In0.3125Al0.6875As0.0625P0.9375/In0.125Ga0.875P on AlAs(001)
functional: ML-HSE06 + SOC
predicted E$_g$(second layer): 1.71 eV

Si0.8125Ge0.1875/Si0.125Ge0.875 on Ge(110)
functional: ML-HSE06 + SOC
predicted E$_g$(second layer): 0.80 eV

junction between In$_{0.1875}$Ga$_{0.8125}$As$_{0.375}$P$_{0.625}$ and In$_{0.5}$Al$_{0.375}$Ga$_{0.125}$P on a (001) InP substrate
functional: ML-HSE06 + SOC
predicted E$_g$(second layer): 1.75 eV

junction between In$_{0.3125}$Al$_{0.6875}$As$_{0.5625}$P$_{0.4375}$ and indium antimonide on a (001) Zn$_{0.6875}$Cd$_{0.3125}$Se substrate
functional: ML-HSE06 + SOC
predicted E$_g$(second layer): 0.107 eV

junction between AlAs$_{0.1875}$P$_{0.625}$Sb$_{0.1875}$ and InGaAs (In fraction 0.5) on a (001) GaAs$_{0.125}$P$_{0.875}$ substrate
functional: ML-HSE06 + SOC
predicted E$_g$(second layer): 0.76 eV

In0.875Al0.125P/InP0.5625Sb0.4375 on GaSb(001)
functional: ML-HSE06 + SOC
predicted E$_g$(second layer): 0.525 eV

junction between AlGaP (Al fraction 0.75) and gallium arsenide on a (001) GaAs substrate
functional: ML-HSE06 + SOC
predicted E$_g$(second layer): 1.30 eV

junction between In$_{0.1875}$Al$_{0.1875}$Ga$_{0.625}$N and InAlN (In fraction 0.25) on a (0001) GaN substrate
functional: ML-HSE06 + SOC
predicted E$_g$(second layer): 3.47 eV

junction between AlGaAs (Al fraction 0.5) and In$_{0.3125}$Al$_{0.6875}$As$_{0.875}$P$_{0.125}$ on a (001) GaAs substrate
functional: ML-HSE06 + SOC
predicted E$_g$(second layer): 1.78 eV

In0.875Ga0.125P0.4375Sb0.5625/AlSb on GaSb(001)
functional: ML-HSE06 + SOC
predicted E$_g$(second layer): 1.46 eV

junction between SiGe (Ge fraction 0.15625) and In$_{0.375}$Al$_{0.25}$Ga$_{0.375}$As$_{0.25}$P$_{0.75}$ on a (110) Si$_{0.5625}$Ge$_{0.4375}$ substrate
functional: ML-HSE06 + SOC
predicted E$_g$(second layer): 1.57 eV

Al0.1875Ga0.8125As0.9375Sb0.0625/AlAs0.875P0.125 on In0.0625Ga0.9375As(001)
functional: ML-HSE06 + SOC
predicted E$_g$(second layer): 1.94 eV

junction between In$_{0.3125}$Al$_{0.625}$Ga$_{0.0625}$Sb and In$_{0.25}$Al$_{0.75}$As$_{0.3125}$Sb$_{0.6875}$ on a (001) GaSb substrate
functional: ML-HSE06 + SOC
predicted E$_g$(second layer): 1.40 eV

junction between SiSn (Sn fraction 0.0625) and Al$_{0.6875}$Ga$_{0.3125}$As$_{0.625}$Sb$_{0.375}$ on a (001) Si substrate
functional: ML-HSE06 + SOC
predicted E$_g$(second layer): 0.77 eV

In0.4375Al0.5625As/In0.625Al0.375As0.1875P0.8125 on InP(001)
functional: ML-HSE06 + SOC
predicted E$_g$(second layer): 1.79 eV

junction between ZnSTe (Te fraction 0.25) and aluminum antimonide on a (001) InP substrate
functional: ML-HSE06 + SOC
predicted E$_g$(second layer): 1.10 eV

junction between In$_{0.3125}$Ga$_{0.6875}$As$_{0.75}$Sb$_{0.25}$ and Al$_{0.375}$Ga$_{0.625}$As$_{0.5625}$Sb$_{0.4375}$ on a (001) GaSb substrate
functional: ML-HSE06 + SOC
predicted E$_g$(second layer): 0.70 eV

junction between CdZnO (Cd fraction 0.125) and InGaN (In fraction 0.125) on a (0001) Al$_{0.3125}$Ga$_{0.6875}$N substrate
functional: ML-HSE06 + SOC
predicted E$_g$(second layer): 2.48 eV

junction between aluminum arsenide and InAlAs (In fraction 0.5) on a (110) InP substrate
functional: ML-HSE06 + SOC
predicted E$_g$(second layer): 1.41 eV

Sn/Si0.5Ge0.5 on GaAs(110)
functional: ML-HSE06 + SOC
predicted E$_g$(second layer): 0.90 eV

junction between MgSTe (Te fraction 0.625) and AlGaSb (Al fraction 0.0625) on a (110) InAs substrate
functional: ML-HSE06 + SOC
predicted E$_g$(second layer): 0.65 eV

junction between germanium and GaAsSb (Sb fraction 0.125) on a (001) Si$_{0.75}$Ge$_{0.25}$ substrate
functional: ML-HSE06 + SOC
predicted E$_g$(second layer): 0.91 eV

junction between Al$_{0.125}$Ga$_{0.875}$As$_{0.5625}$Sb$_{0.4375}$ and InAlAs (In fraction 0.5625) on a (001) InP substrate
functional: ML-HSE06 + SOC
predicted E$_g$(second layer): 1.29 eV

junction between Al$_{0.5625}$Ga$_{0.4375}$As$_{0.5}$Sb$_{0.5}$ and HgZnSe (Hg fraction 0.5) on a (001) InP substrate
functional: ML-HSE06 + SOC
predicted E$_g$(second layer): 0.84 eV